RuAl(110) on Ta-ended Ta2B(001) (CuAl2 structure) was studied in ML-r2SCAN+rVV10 (remark: this method failed a lab check), where its ideal work of separation (W$_{sep}$) equals 5.1 J/m2.